Values estimated by a neural network for possibly hypothetical materials:

[ML-r2SCAN] Zr2S3(11-20) surface (R-3): surface formation energy = 0.82 J/m2
[ML-r²SCAN+rVV10] MnHf4O8(01-18) surface (R-3m): surface formation energy = 1.16 J/m2